| Formula | Space group | Theory | Shear modulus of elasticity [GPa] |
|---|---|---|---|
| hexagonal Ti4CeHfC3N3 | P63/mmc, No. 194 | ML-DFT-r2SCAN | 168 |